{"formula": "α-SrTa2O6(001)/tetragonal Sr3SiO5(101)", "xc": "ML-r²SCAN+rVV10 with HSE06 band edges", "hole barrier from the film into the substrate [eV]": -0.9}
{"formula": "half-Heusler ZrCoBi(100)/rhombohedral CuRhO2(01-12)", "xc": "ML-r²SCAN+rVV10 with HSE06 band edges", "hole barrier from the film into the substrate [eV]": 0.6}
{"formula": "orthorhombic P(010)/cubic C(100)", "xc": "ML-r²SCAN+rVV10 with HSE06 band edges", "hole barrier from the film into the substrate [eV]": 1.5}
{"formula": "F-43m GaSb(100) on Fm-3m HoN(100), fit 2", "xc": "ML-r²SCAN+rVV10 with HSE06 band edges", "remark": "4f levels left out", "hole barrier from the film into the substrate [eV]": 1.2}
{"formula": "monoclinic Ga2O3(100)/tetragonal Cu2ZnGeSe4(001)", "xc": "ML-r²SCAN+rVV10 with HSE06 band edges", "hole barrier from the film into the substrate [eV]": -3.2}
{"formula": "cubic Cs2TeBr6(111)/tetragonal CuGaSe2(110)", "xc": "ML-r²SCAN+rVV10 with HSE06 band edges", "hole barrier from the film into the substrate [eV]": -1.5}
{"formula": "hexagonal InGaO3(11-20)/tetragonal CdZnTe2(112) [zincblende (110)]", "xc": "ML-r²SCAN+rVV10 with HSE06 band edges", "hole barrier from the film into the substrate [eV]": -2.6}
{"formula": "rhombohedral Bi2Se3(0001)/cubic KMgF3(100)", "xc": "ML-r²SCAN+rVV10 with HSE06 band edges", "hole barrier from the film into the substrate [eV]": 3.3}
{"formula": "trigonal Ho2O2Se(01-11)/pyroxene-type BiGaO3(001)", "xc": "ML-r²SCAN+rVV10 with HSE06 band edges", "remark": "4f levels left out", "hole barrier from the film into the substrate [eV]": 1.4}
{"formula": "bixbyite Lu2O3(110)/rhombohedral Bi2Te2Se(0001)", "xc": "ML-r²SCAN+rVV10 with HSE06 band edges", "hole barrier from the film into the substrate [eV]": -1.0}
{"formula": "R-3m B6As(0001) on P-4m2 AlYP2(100) [zincblende (110)]", "xc": "ML-r²SCAN+rVV10 with HSE06 band edges", "hole barrier from the film into the substrate [eV]": -0.9}
{"formula": "cubic CaO(100)/tetragonal Ba2CaWO6(112)", "xc": "ML-r²SCAN+rVV10 with HSE06 band edges", "hole barrier from the film into the substrate [eV]": 0.9}